Estimates for ideal, clean interfaces

According to ML-r²SCAN+rVV10, cubic RhSi(110) deposited on B2 TiRe(110) has an interface separation energy of 4.22 J m-2.